Estimates from a network trained on simulations (not first-principles results)

At the ML-r2SCAN level, Ca$_{3}$VGa$_{6}$Cu$_{16}$Sn$_{2}$ (I4mm, #107) shows an energy of the lowest plasmon mode of 13.4 eV.

At the ML-r²SCAN, against HSE06's band edges level, Cu on Zn's site in Rb12Zn17SnS24 (C2) shows a depth ΔE of the deepest defect level from the closer of E$_{c}$ and E$_{v}$ of 1.27 eV.

At the ML-r2SCAN level, Ca$_{2}$UO$_{5}$ (C2/c, #15) (at 300 K) shows a lattice component of thermal conductivity (κ$_{l}$) of 3.55 W m⁻¹ K⁻¹.

At the ML-r2SCAN level, CoPtCuGa (F$\bar{4}$3m, #216) shows a K/μ of 3.50.

According to ML-r2SCAN, BaRh$_{4}$Si$_{6}$ (I$\bar{4}$2m, #121) has a smallest principal plasma frequency of 1.38 eV.

At the ML-r2SCAN level, La3Ir7Cu2 (R-3m) shows an intensity reflection coefficient at 650 nm of 66.0 %.

According to ML-r²SCAN+U, Cs$_{6}$Co$_{2}$O$_{7}$ (Immm, #71) has a theoretical density of 4.82 g/cm3.

According to ML-r2SCAN, Ti3Ni2Ir4 (Imm2) has a theoretical density of 13.8 g/cm3.

At the ML-r²SCAN+rVV10 level, Sr$_{2}$MgCdBi$_{4}$ (I$\bar{4}$m2, #119) shows a smallest principal Drude plasma energy ħω_p of 0.54 eV.

At the ML-r2SCAN level, Rh$_{2}$PdB$_{2}$ (Cc, #9) shows a luminous transmittance T$_{lum}$ for a 10 nm thin film of 28.0 %.

At the ML-r2SCAN level, Pd$_{4}$Sn$_{3}$Al (P$\bar{6}$2m, #189) shows a C$_{13}$ of 95 GPa.

According to ML-r²SCAN+U shifted to the HSE06 gap, MnGa2MoO8 (Cmmm) has a threshold energy for direct absorption of 1 per micrometer of 2.61 eV.